formula  symmetry  method  predicted electronic band gap [eV]
Hf5BiPbC2  P1  ML-DFT (r2SCAN)  0.00
Y3Cs2BO4N2  P2_1  ML-r2SCAN+U  2.91